Estimates from a network trained on simulations for real and hypothetical materials

a Ru (0001) coating on Sr2TiO4 (001) was studied in ML-r²SCAN+rVV10 with HSE06 band edges, where its electron barrier equals 0.83 eV.